- Ca(111) deposited on RuSi(110): ML-r²SCAN+rVV10 (remark: this method failed a lab check) interfacial work of separation 2.4 J/m2
- La(111) deposited on LaAlO3(10−14): ML-r²SCAN+rVV10 (remark: this method failed a lab check) interfacial work of separation 1.6 J/m2
- Ni(111) deposited on Y2Si2O7(111): ML-r²SCAN+rVV10 (remark: this method failed a lab check) interfacial work of separation 1.1 J/m2
- Al(111) on SiO2(111) (α-cristobalite structure): ML-r²SCAN+rVV10 (remark: this method failed a lab check) interfacial work of separation 0.6 J/m2
- Nb(110) deposited on RuSi(110): ML-r²SCAN+rVV10 (remark: this method failed a lab check) interfacial work of separation 4.4 J/m2
- K(110) deposited on MgO(110): ML-r²SCAN+rVV10 (remark: this method failed a lab check) interfacial work of separation 0.8 J/m2
- Ga(010) deposited on PtSi(111): ML-r²SCAN+rVV10 (remark: this method failed a lab check) interfacial work of separation 2.2 J/m2
- K(110) deposited on YAlO3(100): ML-r²SCAN+rVV10 (remark: this method failed a lab check) interfacial work of separation 0.6 J/m2
- Y(0001) deposited on HfSi(111): ML-r²SCAN+rVV10 (remark: this method failed a lab check) interfacial work of separation 2.9 J/m2
- Cd(0001) on YAlO3(001) (orthorhombic perovskite structure): ML-r²SCAN+rVV10 (remark: this method failed a lab check) interfacial work of separation 0.7 J/m2
- Mo(110) deposited on TaB(101): ML-r²SCAN+rVV10 (remark: this method failed a lab check) interfacial work of separation 4.8 J/m2
- AgMg(110) deposited on Al-terminated Ta2AlC(0001): ML-r²SCAN+rVV10 (remark: this method failed a lab check) interfacial work of separation 2.4 J/m2
- Pd(111) on KMgF3(110) (cubic perovskite structure): ML-r²SCAN+rVV10 (remark: this method failed a lab check) interfacial work of separation 0.6 J/m2
- CuPd(110) on TaSi2(11−21) (C40 structure): ML-r²SCAN+rVV10 (remark: this method failed a lab check) interfacial work of separation 3.9 J/m2
- TiN(001) deposited on tetragonal zirconia-structured ZrO2(101): ML-r²SCAN+rVV10 (remark: this method failed a lab check) interfacial work of separation 1.5 J/m2
- K(110) deposited on diamond-structured C(110): ML-r²SCAN+rVV10 (remark: this method failed a lab check) interfacial work of separation 1.5 J/m2
- Fe(110) deposited on RuB2(210): ML-r²SCAN+rVV10 (remark: this method failed a lab check) interfacial work of separation 4.1 J/m2
- Rh(111) deposited on HfGeO4(112): ML-r²SCAN+rVV10 (remark: this method failed a lab check) interfacial work of separation 1.9 J/m2
- Co(0001) deposited on BaO-terminated BaTiO3(001): ML-r²SCAN+rVV10 (remark: this method failed a lab check) interfacial work of separation 0.8 J/m2
- Ta(110) on ZnWO4(010) (wolframite structure): ML-r²SCAN+rVV10 (remark: this method failed a lab check) interfacial work of separation 2.2 J/m2
- CuAu(101) deposited on Al-terminated V2AlC(0001): ML-r²SCAN+rVV10 (remark: this method failed a lab check) interfacial work of separation 3.1 J/m2
- CuAu(101) deposited on C49-structured TiSi2(111): ML-r²SCAN+rVV10 (remark: this method failed a lab check) interfacial work of separation 2.3 J/m2
- Al3Sc(111) deposited on VB(111): ML-r²SCAN+rVV10 (remark: this method failed a lab check) interfacial work of separation 3.4 J/m2
- V(110) on LaOCl(001) (matlockite structure): ML-r²SCAN+rVV10 (remark: this method failed a lab check) interfacial work of separation 0.9 J/m2
- Pd(001) deposited on Nb2C(0001): ML-r²SCAN+rVV10 (remark: this method failed a lab check) interfacial work of separation 5.5 J/m2
- Y(0001) deposited on Zr-terminated Zr2SnC(0001): ML-r²SCAN+rVV10 (remark: this method failed a lab check) interfacial work of separation 3.0 J/m2
- Bi(0001) deposited on MgGa2O4(001): ML-r²SCAN+rVV10 (remark: this method failed a lab check) interfacial work of separation 0.4 J/m2
- Ag(111) on YTaO4(010) (M′-fergusonite structure): ML-r²SCAN+rVV10 (remark: this method failed a lab check) interfacial work of separation 0.5 J/m2
- Cr(110) on LiGaO2(010) (β-NaFeO2 structure): ML-r²SCAN+rVV10 (remark: this method failed a lab check) interfacial work of separation 2.2 J/m2
- Al3Sc(111) on InTaO4(010) (wolframite structure): ML-r²SCAN+rVV10 (remark: this method failed a lab check) interfacial work of separation 1.8 J/m2
- Rh(001) deposited on YAlO3(001): ML-r²SCAN+rVV10 (remark: this method failed a lab check) interfacial work of separation 1.8 J/m2
- W(110) on BiOCl(001) (matlockite structure): ML-r²SCAN+rVV10 (remark: this method failed a lab check) interfacial work of separation 0.7 J/m2